Surrogate-model predictions

* Li(110) on BaSO4(100) (baryte structure): ML-r2SCAN+rVV10 (remark: this method failed a lab check: a work of adhesion's change between two substrates) work of separation W_sep 0.96 J m⁻²
* tetragonal MoO2(100)/monoclinic CuAl(10-1) interface: ML-r2SCAN+rVV10 work of separation W_sep 1.96 J m⁻²
* tetragonal NbAs(001)/cubic SrF2(110) interface: ML-r2SCAN+rVV10 (remark: this method failed a lab check: work of separation) work of separation W_sep 0.83 J m⁻²
* hexagonal WN(0001)/hexagonal MoN(11-20) interface: ML-r2SCAN+rVV10 work of separation W_sep 5.05 J m⁻²
* hexagonal Zr(10-11)/trigonal Ag2F(01-11) interface: ML-r2SCAN+rVV10 work of separation W_sep 3.44 J m⁻²
* orthorhombic CrB4(100)/cubic SrPd2(100) interface: ML-r2SCAN+rVV10 work of separation W_sep 3.37 J m⁻²
* orthorhombic Ru5Si3(110)/hexagonal Be(0001) interface: ML-r2SCAN+rVV10 work of separation W_sep 4.24 J m⁻²
* orthorhombic HfSi(210)/rhombohedral KPrS2(0001) interface: ML-r2SCAN+rVV10 (remark: this method failed a lab check: work of separation) work of separation W_sep 0.29 J m⁻²
* Fm-3m LaH2(111) on P6/mmm LaZn5(10-10): ML-r2SCAN+rVV10 work of separation W_sep 1.61 J m⁻²
* tetragonal Ir3Si(101)/trigonal Nd2O2S(0001) interface: ML-r2SCAN+rVV10 (remark: this method failed a lab check: work of separation) work of separation W_sep 1.64 J m⁻²
* trigonal Ta2C(01-11)/orthorhombic TiSi(110) interface: ML-r2SCAN+rVV10 work of separation W_sep 3.15 J m⁻²
* cubic SrF2(110)/monoclinic Ca3WO6(10-1) interface: ML-r2SCAN+rVV10 work of separation W_sep 1.11 J m⁻²
* cubic LaPb3(100)/cubic YZn(110) interface: ML-r2SCAN+rVV10 work of separation W_sep 1.91 J m⁻²
* Ba(110)/rhombohedral oxyfluoride-type YOF(0001) interface: ML-r2SCAN+rVV10 (remark: this method failed a lab check: a work of adhesion's change between two substrates) work of separation W_sep 0.53 J m⁻²
* cubic Ni3Si(111)/tetragonal FeNi(100) interface: ML-r2SCAN+rVV10 work of separation W_sep 3.96 J m⁻²
* cubic HfW2(100)/tetragonal SnO(001) interface: ML-r2SCAN+rVV10 (remark: this method failed a lab check: work of separation) work of separation W_sep 2.34 J m⁻²